Estimated by a model fitted to DFT

ML-HSE06 predicts that a Ga atom at an interstitial site next to interstitial Li in β-Ga2O3 (space group C2/m) (remark: shallow levels aren't counted) has a transition level below conduction band (+2/0) of 0.05 eV.
ML-HSE06 gives Ga substituting for P paired with a Cr interstitial in zinc-blende InP (remark: shallow levels aren't counted) a +1/0 thermodynamic level below the CBM of 0.87 eV.
ML-predicted HSE06 gives a complex of substitutional bromine on the oxygen sublattice and the hafnium vacancy in HfO2 (space group Pca21) (remark: shallow levels aren't counted) a +2/+1 level below the conduction band minimum of 4.99 eV.
ML-estimated HSE06 gives a nearest-neighbor pair of a K_i interstitial and the B vacancy in h-BN (space group P63/mmc) (remark: shallow levels aren't counted) a CBM-referenced depth of ε(+1/0) of 5.38 eV.
ML-estimated HSE06 predicts that Be on Ga's site next to interstitial Cl in zinc-blende GaP (space group F-43m) (remark: shallow levels aren't counted) has an energy of the 0/-1 transition below the conduction band bottom of 0.65 eV.
estimated HSE06 predicts that Bi on C's site next to Sn on Si's site in 4H-SiC (remark: shallow levels aren't counted) has a transition level below conduction band (+2/+1) of 2.77 eV.
ML-estimated HSE06 predicts that a complex of Fe substituting for Al and a Cl_i interstitial in α-Al2O3 (remark: shallow levels aren't counted) has a CBM-referenced depth of ε(0/-1) of 3.87 eV.
surrogate HSE06 gives Se on O's site next to a vacancy of O in rock-salt MgO (remark: shallow levels aren't counted) a transition level below conduction band (+3/+2) of 6.2 eV.